Estimated by a model fitted to DFT

{"formula": "alpha-GaN", "case": "Hf on Ga's site next to interstitial Ni", "xc": "surrogate HSE06", "remark": "shallow levels aren't counted", "transition level above valence band (+2/+1) [eV]": 1.26}
{"formula": "CaF2", "sg": "Fm-3m", "case": "complex of a Cr_i interstitial and an extra, interstitial sodium atom", "xc": "ML-HSE06", "remark": "shallow levels aren't counted", "transition level above valence band (+2/+1) [eV]": 5.81}
{"formula": "monoclinic HfO2", "case": "nearest-neighbor pair of Mg replacing a Hf atom and Li substituting for Hf", "xc": "ML-estimated HSE06", "remark": "shallow levels aren't counted", "E(-1/-3) − E_VBM [eV]": 1.72}
{"formula": "α-Al2O3", "sg": "R-3c", "case": "single Be atom replacing Al with Si substituting for Al as its nearest neighbour", "xc": "ML-HSE06", "remark": "shallow levels aren't counted", "ε(+2/+1) referenced to the valence band edge [eV]": 0.5}
{"formula": "zinc-blende InP", "case": "Li_i defect paired with the P vacancy at nearest-neighbour distance", "xc": "surrogate HSE06", "remark": "shallow levels aren't counted", "(+2/0) level measured from the valence band maximum [eV]": 0.79}
{"formula": "HfZrO4", "sg": "Pc", "case": "rhenium substituting for hafnium paired with an extra, interstitial sodium atom, an ordered alloy", "xc": "surrogate HSE06", "remark": "shallow levels aren't counted", "thermodynamic charge transition level (+3/+2) from the valence band [eV]": 2.54}
{"formula": "bixbyite In2O3", "case": "nearest-neighbour configuration of the Cu_i defect and a vacancy left by a missing O atom", "xc": "surrogate HSE06", "remark": "shallow levels aren't counted", "+3/+1 level, VBM-referenced [eV]": 2.03}
{"formula": "zincite (ZnO)", "case": "Te-on-O substitution as a nearest neighbour of Ag at a site normally held by Zn", "xc": "ML-HSE06", "remark": "shallow levels aren't counted", "+4/+3 ionization level above the VBM [eV]": 0.09}
{"formula": "β-Ga2O3", "sg": "C2/m", "case": "Ga_i defect directly beside one Ti atom in place of a host Ga atom", "xc": "surrogate HSE06", "remark": "shallow levels aren't counted", "energy of the +4/+3 transition above the valence band top [eV]": 2.2}
{"formula": "monoclinic ZrO2", "case": "Ba_Zr substitution next to Zn in place of one Zr atom", "xc": "ML-HSE06", "remark": "shallow levels aren't counted", "ε(0/-2) referenced to the valence band edge [eV]": 1.23}
{"formula": "4H-SiC", "sg": "P63mc", "case": "Al on Si's site next to Ca on C's site", "xc": "ML-estimated HSE06", "remark": "shallow levels aren't counted", "-2/-3 ionization level above the VBM [eV]": 3.11}
{"formula": "wurtzite AlN", "case": "C_Al-Li_Al complex", "xc": "ML-HSE06", "remark": "shallow levels aren't counted", "energy of the -1/-3 transition above the valence band top [eV]": 5.08}
{"formula": "diamond-cubic Ge", "sg": "Fd-3m", "case": "complex of a C_i interstitial and a lithium atom at an interstitial site", "xc": "surrogate HSE06", "remark": "shallow levels aren't counted", "+1/0 ionization level above the VBM [eV]": 0.37}
{"formula": "h-BN", "sg": "P63/mmc", "case": "Cu interstitial and the Zr_B substitutional defect on neighbouring sites", "xc": "estimated HSE06", "remark": "shallow levels aren't counted", "transition level above valence band (+3/+2) [eV]": 0.04}
{"formula": "α-quartz SiO2", "sg": "P3221", "case": "one H atom in an interstitial position adjacent to a single Li interstitial", "xc": "ML-predicted HSE06", "remark": "shallow levels aren't counted", "+2/0 level relative to the VBM [eV]": 3.59}
{"formula": "zinc-blende SiGe", "case": "nearest-neighbour configuration of substitutional B on the Si site and a single Be atom replacing Ge, an ordered alloy", "xc": "ML-HSE06", "remark": "shallow levels aren't counted", "-1/-2 level, VBM-referenced [eV]": 0.21}
{"formula": "zircon-type ZrSiO4", "case": "nearest-neighbour pair of C at an interstitial site and the B_Zr substitutional defect", "xc": "ML-predicted HSE06", "remark": "shallow levels aren't counted", "transition level for -1/-2 relative to the VBM [eV]": 5.26}
{"formula": "diamond cubic Si", "case": "P on Si's site next to interstitial Na", "xc": "ML-predicted HSE06", "remark": "shallow levels aren't counted", "(+2/0) level measured from the valence band maximum [eV]": 0.84}